ML estimates for real and hypothetical materials

We ran ML-r2SCAN on tetragonal Ca2NiRhGe2 (P-4m2, no. 115) and found that its luminous transmittance of a 10 nm thick film is 37.2 %.
We ran ML-r2SCAN on monoclinic La3Pt8Br (C2/m, no. 12) and found that its luminous transmittance of a 10 nm thick film is 22.5 %.
When hexagonal LaZn (P63/mmc, no. 194) is calculated with ML-r²SCAN+rVV10, the luminous transmittance of a 10 nm thick film is 20.9 %.
When monoclinic Mn5Ge3 (C2/c, no. 15) is calculated with ML-r2SCAN, the luminous transmittance of a 10 nm thick film is 25.5 %.
When tetragonal Cr2Ir3PtSn4 (P-4m2, no. 115) is calculated with ML-r2SCAN, the luminous transmittance of a 10 nm thick film is 27.1 %.
When orthorhombic Ga20Ir5Rh15Au8 (Pmm2, no. 25) is calculated with ML-r2SCAN, the luminous transmittance of a 10 nm thick film is 27.0 %.
When Y6Rh2In (Immm) is calculated with ML-r2SCAN, the luminous transmittance of a 10 nm thick film is 26.1 %.
We ran ML-r2SCAN on trigonal MgBi2B2AsPd2 (P3m1, no. 156) and found that its luminous transmittance of a 10 nm thick film is 23.9 %.
We ran ML-r2SCAN on Ag4Te2Se (C2/m) and found that its luminous transmittance of a 10 nm thick film is 34.7 %.
When orthorhombic Ca6Y5Si (Cmmm, no. 65) is calculated with ML-r2SCAN, the luminous transmittance of a 10 nm thick film is 41.1 %.
When hexagonal Sc2Si2Pd2WAu (P6/mmm, no. 191) is calculated with ML-r2SCAN, the luminous transmittance of a 10 nm thick film is 22.6 %.
When monoclinic FeV2Se6 (C2/m, no. 12) is calculated with ML-r²SCAN+rVV10, the luminous transmittance of a 10 nm thick film is 33.9 %.